C13 F17 N1 O4 (#2) / ML-r2SCAN + spin-orbit coupling / SOC-induced spin-splitting parameter α (conduction band) 0.0000 eV Å
Al1 As4 Ba2 Ga3 (#160) / ML-r2SCAN + spin-orbit coupling / SOC-induced spin-splitting parameter α (conduction band) 0.1214 eV Å
As2 Ba3 (#206) / ML-r2SCAN + spin-orbit coupling / SOC-induced spin-splitting parameter α (conduction band) 0.0000 eV Å
Ag1 Po2 Sc1 (#156) / ML-r2SCAN + spin-orbit coupling / SOC-induced spin-splitting parameter α (conduction band) 0.5193 eV Å
Hf2 Na2 O5 (#14) / ML-r2SCAN + spin-orbit coupling / SOC-induced spin-splitting parameter α (conduction band) 0.0000 eV Å
HCSe4O9 (#42) / ML-r2SCAN + spin-orbit coupling / SOC-induced spin-splitting parameter α (conduction band) 0.1121 eV Å
F8 O2 V2 Zn1 (#2) / ML-r2SCAN + spin-orbit coupling / SOC-induced spin-splitting parameter α (conduction band) 0.0000 eV Å
Bi2 H2 O1 Sr3 Te4 (#4) / ML-r2SCAN + spin-orbit coupling / SOC-induced spin-splitting parameter α (conduction band) 0.8479 eV Å
Rb3AcP2O8 (P-3m1) / ML-r2SCAN + spin-orbit coupling / SOC-induced spin-splitting parameter α (conduction band) 0.0000 eV Å
F4 Rb3 Tl1 (#139) / ML-r2SCAN + spin-orbit coupling / SOC-induced spin-splitting parameter α (conduction band) 0.0000 eV Å
Al3 F12 Li1 Na2 (#166) / ML-r2SCAN + spin-orbit coupling / SOC-induced spin-splitting parameter α (conduction band) 0.0000 eV Å
B1 K2 Na1 P2 (#15) / ML-r2SCAN + spin-orbit coupling / SOC-induced spin-splitting parameter α (conduction band) 0.0000 eV Å
SrYO(ScO3) (Pnma) / ML-r2SCAN + spin-orbit coupling / SOC-induced spin-splitting parameter α (conduction band) 0.0000 eV Å
Ag5 Pt2 Rb3 S8 (#15) / ML-r2SCAN + spin-orbit coupling / SOC-induced spin-splitting parameter α (conduction band) 0.0000 eV Å
Sb2 Sr2 Zn1 (#36) / ML-r2SCAN + spin-orbit coupling / SOC-induced spin-splitting parameter α (conduction band) 0.3061 eV Å
C20H28NiS6 (#2) / ML-r2SCAN + spin-orbit coupling / SOC-induced spin-splitting parameter α (conduction band) 0.0000 eV Å
H1 Rb2 Sb1 Zn1 (#11) / ML-r2SCAN + spin-orbit coupling / SOC-induced spin-splitting parameter α (conduction band) 0.0000 eV Å
K8 Pu4 S23 U2 (#12) / ML-r2SCAN + spin-orbit coupling / SOC-induced spin-splitting parameter α (conduction band) 0.0000 eV Å
Al1 As2 Cd1 Rb1 (#4) / ML-r2SCAN + spin-orbit coupling / SOC-induced spin-splitting parameter α (conduction band) 0.0814 eV Å
As2 Mg1 Sn1 (#122) / ML-r2SCAN + spin-orbit coupling / SOC-induced spin-splitting parameter α (conduction band) 0.0912 eV Å
Bi1 Br4 Se2 (#2) / ML-r2SCAN + spin-orbit coupling / SOC-induced spin-splitting parameter α (conduction band) 0.0000 eV Å
Pt7H6INO4S (P-1) / ML-r2SCAN + spin-orbit coupling / SOC-induced spin-splitting parameter α (conduction band) 0.0000 eV Å
HgPdTeO6 (P-31c) / ML-r2SCAN + spin-orbit coupling / SOC-induced spin-splitting parameter α (conduction band) 0.0000 eV Å
GaAgI4 (P63/mmc) / ML-r2SCAN + spin-orbit coupling / SOC-induced spin-splitting parameter α (conduction band) 0.0000 eV Å
Br6 Na1 Pb1 Y1 (#163) / ML-r2SCAN + spin-orbit coupling / SOC-induced spin-splitting parameter α (conduction band) 0.0000 eV Å
Ca1 Mg1 Mo1 O6 Sr1 (#14) / ML-r2SCAN + spin-orbit coupling / SOC-induced spin-splitting parameter α (conduction band) 0.0000 eV Å
Bi2 Cu1 In1 Se5 (#36) / ML-r2SCAN + spin-orbit coupling / SOC-induced spin-splitting parameter α (conduction band) 0.6014 eV Å
C3H4KN3OS3 (#2) / ML-r2SCAN + spin-orbit coupling / SOC-induced spin-splitting parameter α (conduction band) 0.0000 eV Å
O5 Sc2 Sr2 (#166) / ML-r2SCAN + spin-orbit coupling / SOC-induced spin-splitting parameter α (conduction band) 0.0000 eV Å
BaScAgTe2S (Cmcm) / ML-r2SCAN + spin-orbit coupling / SOC-induced spin-splitting parameter α (conduction band) 0.0000 eV Å
Cu(NH3)Cl (I213) / ML-r2SCAN + spin-orbit coupling / SOC-induced spin-splitting parameter α (conduction band) 0.0466 eV Å
In7AsP6 (R3) / ML-r2SCAN + spin-orbit coupling / SOC-induced spin-splitting parameter α (conduction band) 0.0901 eV Å